Rough figures, taken from calculations and perturbed at random

With approximate HSE06, we obtain for C on O's site next to interstitial F in cubic In2O3 (remark: C_O–F_i(+3) can rearrange into a lower defect; C_O–F_i(+3) may not be converged; C_O(+6) may not be converged; F_i can rearrange into a lower defect) a binding energy with the Fermi level at mid-gap of 1.41 eV.
Calculations on La on the Hf sublattice in the first coordination shell of the F_i defect in monoclinic HfO2 (space group P21/c) with approximate HSE06 (remark: the host may rearrange around La_Hf–F_i(+1); a lower state of La_Hf–F_i(+1) may be missing; F_i(+1) can rearrange into a lower defect; F_i can rearrange into a lower defect) yield a fixed-charge binding energy (q = +1) of 2.74 eV.